Surrogate-model predictions

| crystal | functional | remark | separation work [J/m^2] |
|---|---|---|---|
| ScRh3(110) on top of AlB2-type YSi2(10-10) | ML-estimated r²SCAN+rVV10 | - | 4.48 |
| Pm-3m LaZn(110) on Pm-3m HoHg(100) | ML-estimated r²SCAN+rVV10 | - | 2.18 |
| LiPb(10-11) on top of NbTe2(20-1) | ML-estimated r²SCAN+rVV10 | - | 1.03 |
| Cu3Au(110) on top of InSb(110) | ML-estimated r²SCAN+rVV10 | this method failed a lab check: work of separation | 1.73 |
| BaMoO4(001) on top of NdB3O6(10-1) | ML-estimated r²SCAN+rVV10 | - | 0.86 |
| CoAl(100) on top of LaYO3(100) | ML-estimated r²SCAN+rVV10 | this method failed a lab check: work of separation | 2.35 |
| PtCoO2(0001) on top of Zr3O(0001) | ML-estimated r²SCAN+rVV10 | - | 6.95 |
| Pmmn Ag3Sn(100) on Fm-3m NbN(100) | ML-estimated r²SCAN+rVV10 | - | 1.44 |